Estimated by a model fitted to DFT

ML-r2SCAN+rVV10 gives cubic ZnSe2(100)/cubic KCl(100) a work of separation of 0.27 J/m².
ML-r2SCAN+rVV10 predicts that P63mc CdS(10-10) on I4/mmm Sr4P2O(110) has a work of separation of 0.87 J/m².
ML-r2SCAN+rVV10 gives rhombohedral BaTiF6(10-10)/cubic PrN(100) a work of separation of 0.69 J/m².
ML-r2SCAN+rVV10 predicts that hexagonal MnSb(10-10)/inverse perovskite Ti3AlN(110) has a work of separation of 3.05 J/m².
ML-r2SCAN+rVV10 predicts that brookite-structured TiO2(001) covered by Ta(110) (remark: this method failed a lab check: a work of adhesion's change between two substrates) has a work of separation of 2.64 J/m².
ML-r2SCAN+rVV10 predicts that Fd-3m Bi2Ir2O7(100) on Fd-3m YRh2(100) has a work of separation of 4.51 J/m².
ML-r2SCAN+rVV10 gives orthorhombic BaAu2P4(001)/A-Nd2O3(0001) a work of separation of 0.86 J/m².
ML-r2SCAN+rVV10 gives hexagonal TaSi2(0001)/body-centered cubic Nb(111) a work of separation of 4.53 J/m².
ML-r2SCAN+rVV10 predicts that orthorhombic Ru5Si3(010)/inverse perovskite Ti3AlN(100) has a work of separation of 3.83 J/m².
ML-r2SCAN+rVV10 predicts that tetragonal SnF4(001)/tetragonal Ba3In2O6(001) has a work of separation of 0.34 J/m².
ML-r2SCAN+rVV10 gives I-42d AgInSe2(103) on P-3m1 MgO2H2(0001) a work of separation of 0.23 J/m².
ML-r2SCAN+rVV10 gives Im-3m Li(100) on P6/mmm SrPd5(11-21) a work of separation of 2.39 J/m².
ML-r2SCAN+rVV10 predicts that cubic HfO2(110)/hexagonal Na3As(0001) has a work of separation of 0.75 J/m².
ML-r2SCAN+rVV10 predicts that Fdd2 Y3Ge5(001) on Pm-3m BaSnO3(100) (remark: this method failed a lab check: work of separation) has a work of separation of 1.57 J/m².
ML-r2SCAN+rVV10 gives Fm-3m TbAs(100) on Im-3m Nb(100) a work of separation of 2.45 J/m².
ML-r2SCAN+rVV10 predicts that trigonal IrGe4(0001)/cubic Rb2PbCl6(111) (remark: this method failed a lab check: work of separation) has a work of separation of 1.26 J/m².